Surrogate-model predictions for known or invented materials (not calculations).

ML-r²SCAN gives SrCu2Se2 (strontium copper selenide) (space group #62) a highest polar longitudinal optical phonon frequency of 213 cm-1.
ML-r2SCAN+rVV10 predicts that Ca4SiAs4 (space group #137) (at 300 K) has a 4ph percentage of the scattering rate of heat-carrying modes of 4.90.
ML-HSE06+D3 predicts that CuHgInTe3 (copper mercury indium telluride) (space group #20) has a volume per atom of 30.1 Å3/atom.
ML-r2SCAN+rVV10 predicts that Ce3As4 (space group Pnma) has a calculated density of 6.81 g cm⁻³.
ML-r2SCAN with HSE06 band edges gives As on the Sb site (As_Sb) in half-Heusler PtDySb (in the growth that favours it most) (remark: further charges may be stable) a formation energy E_f of the defect with charge 0 for a Fermi level at the top of the valence band of 0.36 eV.
ML-r²SCAN predicts that the Sm-Os compound Sm3Os (space group #62) has an imaginary part of the interband dielectric function at 0.5 eV of 76.
ML-r²SCAN gives Ca4InAg (space group P-62c) an unscreened Drude plasma energy of 2.41 eV.
ML-HSE gives Au on the Mg site (Au_Mg) in MgAu2F8 (magnesium gold fluoride) (space group #14) (remark: further charges may be stable) a charge-state transition level (+1/0) under the CBM of 3.01 eV.